compound & method & density [g/cm³] \\
\hline
melt-quenched amorphous Si$_{0.57}$Ta$_{0.27}$Sc$_{0.16}$O$_{2.055}$ & an ML model of a learned potential & 3.79 \\
melt-quenched amorphous Si$_{0.9}$Mg$_{0.1}$O$_{1.9}$ & an ML model of a learned potential & 2.23 \\
amorphous Si67La29Ti4 oxide & an ML model of a learned potential & 3.52 \\
melt-quenched amorphous La$_{0.5}$Si$_{0.4}$Mg$_{0.1}$O$_{1.65}$ & an ML model of a learned potential & 4.72 \\
amorphous Te12Si14Se74 & an ML model of a learned potential & 3.93 \\
melt-quenched amorphous Si$_{0.95}$Ca$_{0.05}$O$_{1.95}$ & an ML model of a learned potential & 2.24 \\
amorphous Ta47Ge43Al10 oxide & an ML model of a learned potential & 4.98 \\
melt-quenched amorphous As$_{35}$Sb$_{20}$Si$_{10}$Te$_{35}$ & an ML model of a learned potential & 5.23 \\
melt-quenched amorphous Sr$_{0.48}$Ga$_{0.46}$Si$_{0.06}$O$_{1.29}$ & an ML model of a learned potential & 4.21 \\
melt-quenched amorphous Al$_{0.48}$Si$_{0.42}$La$_{0.1}$O$_{1.71}$ & an ML model of a learned potential & 2.97 \\
amorphous Sb72Al28 oxynitride with 35% N & an ML model of a learned potential & 4.83 \\
melt-quenched amorphous As$_{21}$Ge$_{21}$S$_{23}$Se$_{35}$ & an ML model of a learned potential & 3.67 \\
amorphous Ge18Si21Ga4Te57 & an ML model of a learned potential & 4.65 \\
melt-quenched amorphous As$_{44}$S$_{26}$Se$_{30}$ & an ML model of a learned potential & 3.72 \\
melt-quenched amorphous Si$_{0.43}$Y$_{0.36}$Ta$_{0.21}$O$_{1.925}$ & an ML model of a learned potential & 4.61 \\
melt-quenched amorphous S$_{37}$Sb$_{13}$Si$_{50}$ & an ML model of a learned potential & 2.87 \\
melt-quenched amorphous As$_{3}$Ga$_{11}$S$_{38}$Te$_{48}$ & an ML model of a learned potential & 4.58 \\
melt-quenched amorphous Si$_{0.81}$Ta$_{0.11}$Ti$_{0.08}$O$_{x}$N$_{y}$ (N/(N+O) = 0.35) & an ML model of a learned potential & 3.30 \\
melt-quenched amorphous Si$_{0.45}$Y$_{0.33}$Al$_{0.22}$O$_{x}$N$_{y}$ (N/(N+O) = 0.2) & an ML model of a learned potential & 3.63 \\
melt-quenched amorphous Ga$_{16}$Se$_{67}$Si$_{17}$ & an ML model of a learned potential & 3.72 \\
amorphous As21Ge29Te40Se10 & an ML model of a learned potential & 5.04 \\
melt-quenched amorphous Ga$_{5}$Ge$_{12}$S$_{83}$ & an ML model of a learned potential & 2.28 \\
melt-quenched amorphous Si$_{0.55}$Al$_{0.26}$Y$_{0.19}$O$_{1.775}$ & an ML model of a learned potential & 2.93 \\
amorphous Si87Y13 oxynitride with 23% N & an ML model of a learned potential & 2.83 \\